Within ML-DFT (r2SCAN), crystalline Nb3Ru on top of amorphous HfO2, with 2 interfacial O atoms per nm² (remark: a learned potential made the glass) is found to have an ideal work of separation with unrelaxed surfaces of 3.22 J/m2.